Surrogate-model predictions for possibly hypothetical materials (not first-principles results)

| crystal | functional | remark | VBO (Ba0.5Pb0.5GeO3 − PbZr0.25Ti0.75O3) [eV] |
|---|---|---|---|
| BaxPb1−xGeO3 (x = 0.5)/PbZrxTi1−xO3 (x = 0.25) heterostructure, strained to NaTaO3 (001) | an ML model of a dielectric-dependent hybrid + SOC | this method failed a lab check | -0.54 |